Surrogate-model predictions

[ML-estimated r2SCAN+rVV10] NiAl(110) deposited on AgLaOS(001) (remark: this method failed a lab check: work of separation): work of separation = 1.76 J/m²